Estimates for ideal, clean interfaces

Ac(111) grown on Sr<sub>3</sub>SiO(100)
functional: ML-r²SCAN+rVV10
remark: this method failed a lab check: work of separation
work of separation: 0.8 J/m²

MoC(10-10) grown on Ta<sub>2</sub>AlC(0001)
functional: ML-r²SCAN+rVV10
work of separation: 6.1 J/m²

MoN(10-11) grown on MoC(11-20)
functional: ML-r²SCAN+rVV10
work of separation: 4.4 J/m²

Pnma CoB(210) on Im-3m W(111)
functional: ML-r²SCAN+rVV10
work of separation: 4.7 J/m²

V<sub>3</sub>Sn(100) grown on KYS<sub>2</sub>(0001)
functional: ML-r²SCAN+rVV10
remark: this method failed a lab check: work of separation
work of separation: 0.3 J/m²

P4/nmm InBi(001) on P63/m Nb3Se4(10-10)
functional: ML-r²SCAN+rVV10
work of separation: 0.8 J/m²

Nb<sub>2</sub>Se(100) grown on Ta(110)
functional: ML-r²SCAN+rVV10
work of separation: 3.4 J/m²

YPO<sub>4</sub>(110) grown on ZrSiO<sub>4</sub>(110)
functional: ML-r²SCAN+rVV10
work of separation: 1.2 J/m²

Na(110) grown on NdPdBi(110)
functional: ML-r²SCAN+rVV10
remark: this method failed a lab check: work of separation
work of separation: 1 J/m²

HoTl(100) grown on Be(10-10)
functional: ML-r²SCAN+rVV10
work of separation: 2.9 J/m²

PdHg(110) grown on Rh(111)
functional: ML-r²SCAN+rVV10
work of separation: 3 J/m²

IrGe<sub>4</sub>(10-11) grown on ScN(100)
functional: ML-r²SCAN+rVV10
remark: this method failed a lab check: work of separation
work of separation: 1.5 J/m²

YPt<sub>2</sub>(111) grown on TaIr<sub>3</sub>(111)
functional: ML-r²SCAN+rVV10
work of separation: 4.3 J/m²

LaGa<sub>2</sub>(10-11) grown on PbI<sub>2</sub>(0001) [4H polytype]
functional: ML-r²SCAN+rVV10
remark: this method failed a lab check: work of separation
work of separation: 0.4 J/m²

Tc(0001) grown on ScRh<sub>3</sub>(100)
functional: ML-r²SCAN+rVV10
work of separation: 4.9 J/m²

Co<sub>2</sub>B(211) grown on NaInSe<sub>2</sub>(10-14)
functional: ML-r²SCAN+rVV10
remark: this method failed a lab check: work of separation
work of separation: 1.3 J/m²

Bi<sub>2</sub>O<sub>2</sub>Te(101) grown on Sr<sub>2</sub>NI(0001)
functional: ML-r²SCAN+rVV10
work of separation: 0.2 J/m²

Si(100) grown on Na<sub>3</sub>AgO<sub>2</sub>(001)
functional: ML-r²SCAN+rVV10
work of separation: 1.4 J/m²

Pm-3m YZn(110) on P4/mmm FePt(100)
functional: ML-r²SCAN+rVV10
work of separation: 3.6 J/m²

WSi<sub>2</sub>(001) grown on BaF<sub>2</sub>(111)
functional: ML-r²SCAN+rVV10
remark: this method failed a lab check: work of separation
work of separation: 0.7 J/m²

Ru<sub>7</sub>B<sub>3</sub>(0001) grown on Li(110)
functional: ML-r²SCAN+rVV10
work of separation: 3.1 J/m²

Sr<sub>2</sub>ZnN<sub>2</sub>(001) grown on NdAlO<sub>3</sub>(01-12)
functional: ML-r²SCAN+rVV10
work of separation: 1.4 J/m²

P63/mmc V2AlC(0001) on Fd-3m C(110)
functional: ML-r²SCAN+rVV10
remark: this method failed a lab check: work of separation
work of separation: 6.3 J/m²

Tc(0001) grown on HfMo<sub>2</sub>(100)
functional: ML-r²SCAN+rVV10
work of separation: 4.9 J/m²